According to ML-r2SCAN, a dilute Bi solute in In (I4/mmm) has a ΔH_sol (elemental solute reference) of 0.36 eV.